ML-r2SCAN meta-GGA predicts that La2Rh2Mg3 (C2/m, #12) has an elastic stiffness C44 of 35 GPa.
ML-r2SCAN meta-GGA gives MnGa2Si3 (P-4m2) an elastic stiffness C44 of 67 GPa.
ML-r2SCAN meta-GGA gives La4Si2Pd3Pt3 (P21212, #18) an elastic stiffness C44 of 30 GPa.
ML-r2SCAN+rVV10 gives Na2SbCl3F2 (P-1, #2) an elastic stiffness C44 of 12 GPa.